# Properties predicted by machine learning for possibly hypothetical materials (not simulated directly)

When Ir3Ca2LiSr2O12 (Fd-3m, cubic) is calculated with ML-r2SCAN, from the Fermi surface, the mean plasma frequency is 1.21 eV.
When AuPtIr2Ni4Sc9 (Pm-3m, cubic) is calculated with ML-r²SCAN, the plasma frequency is 4.75 eV.
When Ba2Ir2Zn3Ga (Cm) is calculated with ML-r²SCAN, the plasma frequency is 3.26 eV.
We ran ML-r²SCAN on Ca3Ni7B2 (R-3m) and found that its plasma frequency is 2.26 eV.
When IrNbSe4 (P2/m) is calculated with ML-r2SCAN+rVV10, the plasma frequency is 1.73 eV.
We ran ML-r2SCAN, from the Fermi surface on Pd5Se4 (I4/m, tetragonal) and found that its mean plasma frequency is 3.28 eV.
When MnCo5Pt4 (P4/m) is calculated with ML-r²SCAN, the plasma frequency is 5.12 eV.
When Ir2PtNiLa (I-4m2, tetragonal) is calculated with ML-r²SCAN, the plasma frequency is 3.42 eV.
We ran ML-r²SCAN on Sc3CSb (Cmcm) and found that its plasma frequency is 2.68 eV.
When Pd3Sn32Ni21Zn7MgLa16 (P-4m2, tetragonal) is calculated with ML-r²SCAN, the plasma frequency is 3.33 eV.
We ran ML-r²SCAN on Al3CuPd2 (P-3m1, trigonal) and found that its plasma frequency is 7.07 eV.
We ran ML-r²SCAN on Zr2CuCa (Cmcm, orthorhombic) and found that its plasma frequency is 2.61 eV.
We ran ML-r²SCAN on FeNi (I41/amd) and found that its plasma frequency is 6.86 eV.
We ran ML-r²SCAN on ZnCo2Ru (P4/mmm, tetragonal) and found that its plasma frequency is 4.63 eV.
When Ir2NiCr (I4/mmm, tetragonal) is calculated with ML-r²SCAN, the plasma frequency is 5.25 eV.
When Rh3Fe17Ga9Mn12La6 (P63/mmc, hexagonal) is calculated with ML-r²SCAN, the plasma frequency is 1.78 eV.